Estimated by a model fitted to DFT

* alpha-Al2O3 in R-3c, Y on Al's site next to interstitial H: ML-estimated HSE06 (remark: shallow levels aren't counted) (1+/1-) thermodynamic transition level above the valence band edge 5.42 eV
* Rh in Fm-3m, O migration by the vacancy mechanism, fcc, on Rh's site, paired with a vacancy of Rh: surrogate r2SCAN migration barrier 1.14 eV
* TiO2 in I41/amd, As migration by the vacancy mechanism, anatase, on O's site, paired with a vacancy of O, charge +1: ML-predicted HSE06 migration barrier 2.19 eV
* monoclinic HfO2 in P21/c, In on Hf's site next to interstitial Cr: estimated HSE06 binding energy of the complex (> 0 is attractive) for (In_Hf-Crᵢ)[3+] formed from In_Hf[1-] + Crᵢ[4+] 1.4 eV
* quartz (silica) in P3₂21, beryllium in an interstitial position paired with potassium in an interstitial position: ML-predicted HSE06 binding energy of the complex (> 0 is attractive) for neutral pair from neutral constituents 0.84 eV
* sinoite (disilicon dinitride oxide), hafnium at the silicon position paired with iron in an interstitial position: ML-predicted HSE06 binding energy of the complex (> 0 is attractive) for neutral pair from neutral constituents 0.66 eV
* zinc-blende GaAs in F-43m, Y on Ga's site next to interstitial C: surrogate HSE06 (remark: shallow levels aren't counted) (0/1-) thermodynamic transition level above the valence band edge 1.1 eV
* c-indium oxide, selenium at the oxygen position paired with tin at the indium position: ML-HSE06 (remark: shallow levels aren't counted) (5+/3+) thermodynamic transition level above the valence band edge 0.4 eV
* ordered crystalline IGZO in P2/m, iron interstitial migration, net charge 0: ML-predicted r2SCAN migration barrier 0.58 eV
* zinc oxide, lithium at the zinc position paired with tellurium at the oxygen position: ML-estimated HSE06 (remark: shallow levels aren't counted) (4+/1+) thermodynamic transition level below the conduction band edge 2.09 eV
* rhombohedral yttrium oxyfluoride in R3̄m, tin interstitial migration, net charge 0: estimated HSE06 migration barrier 1.46 eV
* rutile SnO2 in P42/mnm, Cl on O's site next to Hf on Sn's site: ML-HSE06 binding energy of the complex (> 0 is attractive) for (Cl_O-Hf_Sn)[3+] formed from Cl_O[2+] + Hf_Sn[1+] 0.11 eV
* aluminum nitride, boron at the aluminum position paired with carbon in an interstitial position: ML-HSE06 binding energy of the complex (> 0 is attractive) for neutral pair from neutral constituents 1.86 eV
* monoclinic ordered Hf₀.₅Zr₀.₅O₂ in Pc, zinc at the hafnium position paired with a zirconium vacancy defect, alloy in an ordered configuration: ML-HSE06 binding energy of the complex (> 0 is attractive) for neutral pair from neutral constituents 1.35 eV
* 2H-WS2 in P63/mmc, interstitial Ni next to interstitial O: ML-estimated HSE06 (remark: shallow levels aren't counted) (1+/0) thermodynamic transition level below the conduction band edge 0.98 eV
* gallium nitride, tin at the gallium position paired with zirconium at the gallium position: surrogate HSE06 binding energy of the complex (> 0 is attractive) for (Sn_Ga-Zr_Ga)[1+] formed from Sn_Ga[1+] + Zr_Ga[1+] + e⁻ -0.31 eV
* rhombohedral lanthanum aluminate, calcium at the lanthanum position paired with hafnium at the aluminum position: ML-HSE06 binding energy of the complex (> 0 is attractive) for (Ca_La-Hf_Al)[0] formed from Ca_La[1-] + Hf_Al[1+] 0.27 eV
* germanium, germanium vacancy paired with sodium in an interstitial position: estimated HSE06 (remark: shallow levels aren't counted) (0/1-) thermodynamic transition level below the conduction band edge 0.67 eV
* magnesium oxide, tin at the magnesium position paired with an oxygen vacancy defect: ML-HSE06 binding energy of the complex (> 0 is attractive) for Fermi energy at mid-gap 1.12 eV
* zinc telluride, zirconium interstitial migration, singly positive: surrogate r2SCAN migration barrier 1.56 eV
* 4H-silicon carbide in P6₃mc, niobium at the carbon position paired with phosphorus at the silicon position: estimated HSE06 binding energy of the complex (> 0 is attractive) for (Nb_C-P_Si)[0] formed from Nb_C[1-] + P_Si[1+] 1.52 eV
* diamond (carbon), potassium in an interstitial position paired with nitrogen in an interstitial position: ML-HSE06 (remark: shallow levels aren't counted) (2+/1+) thermodynamic transition level above the valence band edge 0.08 eV
* ceria (CeO₂), magnesium at the cerium position paired with a native oxygen interstitial: ML-estimated HSE06 (remark: shallow levels aren't counted) (2+/0) thermodynamic transition level above the valence band edge 0.93 eV
* cuprite (cuprous oxide), tin at the copper position paired with zinc at the copper position: surrogate HSE06 (remark: shallow levels aren't counted) (2+/1+) thermodynamic transition level above the valence band edge 1 eV
* β-gallium oxide, native gallium interstitial paired with sodium in an interstitial position: ML-HSE06 binding energy of the complex (> 0 is attractive) for (Gaᵢ-Naᵢ)[2+] formed from Gaᵢ[1+] + Naᵢ[1+] -0.18 eV
* CuAu-I ordered In₀.₅Ga₀.₅As in P4̄m2, phosphorus at the indium position paired with yttrium at the indium position, alloy in an ordered configuration: estimated HSE06 binding energy of the complex (> 0 is attractive) for (P_In-Y_In)[2+] formed from P_In[2+] + Y_In[0] 0.13 eV
* 2H-WSe2 in P63/mmc, O on Se's site next to Sr on W's site: estimated HSE06 binding energy of the complex (> 0 is attractive) for neutral pair from neutral constituents 1.25 eV
* ZrSiO4 in I41/amd, Pd migration by the interstitial mechanism, zircon-type, charge +1: surrogate HSE06 migration barrier 0.46 eV
* silicon, chlorine in an interstitial position paired with copper in an interstitial position: ML-predicted HSE06 binding energy of the complex (> 0 is attractive) for neutral pair from neutral constituents 0.88 eV
* cubic Y2O3 in Ia-3, interstitial Fe next to interstitial vanadium (V, which isn't a vacancy): estimated HSE06 (remark: shallow levels aren't counted) (4+/3+) thermodynamic transition level below the conduction band edge 3.9 eV
* indium phosphide, magnesium at the indium position paired with sodium in an interstitial position: ML-estimated HSE06 binding energy of the complex (> 0 is attractive) for neutral pair from neutral constituents 1.73 eV
* 2H-molybdenum disulfide, lutetium at the molybdenum position paired with nitrogen at the sulfur position: ML-predicted HSE06 binding energy of the complex (> 0 is attractive) for (Lu_Mo-N_S)[2-] formed from Lu_Mo[1-] + N_S[1-] -0.16 eV